Rough figures, taken from calculations and perturbed at random

crystal & symmetry & case & theory & remark & result \\
\hline
HfO2 & Pca21 & F on O's site next to interstitial H & approximate hybrid DFT (HSE06) & - & transition level (2+/0) above Ev 3.9 eV \\
GaN & - & Si-C pair (SiGa–CN) & approximate hybrid DFT (HSE06) & - & donor level (1+/0) above Ev 0.28 eV \\
4H-SiC & - & N-F pair (N_i–F_C) & approximate hybrid DFT (HSE06) & F_C–N_i(+2) can rearrange into a lower defect; F_C–N_i can rearrange into a lower defect & double donor level (2+/1+) above Ev 0.5 eV \\
alpha-Al2O3 & #167 & vacancy-N pair (VO–NO) & approximate hybrid DFT (HSE06) & - & double donor level (2+/1+) above Ev 2.43 eV \\
monoclinic ZrO2 & - & vacancy-Nb pair (VZr–NbZr) & approximate hybrid DFT (HSE06) & the host may rearrange around Nb_Zr–v_Zr(+1); the host may rearrange around Nb_Zr–v_Zr(0) & donor level (1+/0) above Ev 1.38 eV \\
HfZrO4 & #7 & Sr-C pair (SrHf–CO), an ordered alloy & approximate hybrid DFT (HSE06) & - & double acceptor level (1-/2-) above Ev 3.9 eV \\
AlN & - & Zr-Mg pair (ZrAl–MgAl) & approximate hybrid DFT (HSE06) & - & donor level (1+/0) above Ev 0.4 eV \\